Rough figures, taken from calculations and perturbed at random

* 4H-SiC, vacancy of C next to interstitial H: approximate HSE06 binding energy (positive if they attract) (v_C(+2) + H_i(+1) → v_C–H_i(+3)) 0.81 eV
* polar orthorhombic HfO2 (Pca21), C on O's site next to Ti on Hf's site: approximate HSE06 binding energy for C_O(-2) + Ti_Hf(-2) → C_O–Ti_Hf(-4) -1.12 eV